Surrogate-model predictions

Compound & Space group & Case & Method & Remark & Result \\
\hline
θ-Al2O3 & C2/m & Se on O's site next to interstitial H & ML-predicted DFT-HSE06 & shallow levels aren't counted & transition level above valence band (+1/-1) 4.41 eV \\
alpha-quartz SiO2 & P3221 & P on Si's site next to S on O's site & ML-DFT-HSE06 & shallow levels aren't counted & transition level above valence band (+1/-1) 5.55 eV \\
monoclinic ZrO2 & P21/c & complex of a W substitutional on Zr and interstitial Cl & ML-predicted DFT-HSE06 & shallow levels aren't counted & transition level above valence band (-2/-3) 5.16 eV \\
polar orthorhombic HfO2 & Pca21 & complex of a Si substitutional on Hf and interstitial Ni & ML-estimated DFT-HSE06 & shallow levels aren't counted & transition level above valence band (-3/-4) 5.66 eV \\
InGaZnO4 & P2/m & B on Zn's site next to interstitial In, an ordered alloy & ML-DFT-HSE06 & shallow levels aren't counted & transition level above valence band (+2/+1) 2.62 eV \\
HfZrO4 (hafnium zirconium oxide) & Pc & complex of a Mg substitutional on Hf and a Ti substitutional on Zr, ordered alloy phase & surrogate DFT-HSE06 & shallow levels aren't counted & transition level above valence band (0/-2) 1.14 eV \\
molybdenite (MoS2) & P63/mmc & complex of a Ga substitutional on Mo and a P substitutional on S & estimated DFT-HSE06 & shallow levels aren't counted & transition level above valence band (-2/-3) 1.08 eV \\
rutile GeO2 & P42/mnm & complex of a Na substitutional on Ge and a Sb substitutional on Ge & ML-DFT-HSE06 & shallow levels aren't counted & transition level above valence band (-1/-2) 1.43 eV \\
AlN (aluminum nitride) & - & complex of a Lu substitutional on Al and a Na substitutional on Al & ML-estimated DFT-HSE06 & shallow levels aren't counted & transition level above valence band (0/-1) 1.26 eV \\
4H-SiC & - & complex of a Nb substitutional on Si and a P substitutional on Si & ML-estimated DFT-HSE06 & shallow levels aren't counted & transition level above valence band (+2/+1) 1.27 eV \\
c-In2O3 & - & complex of an In vacancy defect and an O interstitial & ML-predicted DFT-HSE06 & shallow levels aren't counted & transition level above valence band (+2/+1) 0.67 eV \\
2H-WS2 & P63/mmc & complex of a Ge substitutional on W and a N substitutional on S & ML-DFT-HSE06 & shallow levels aren't counted & transition level above valence band (-2/-3) 1.27 eV \\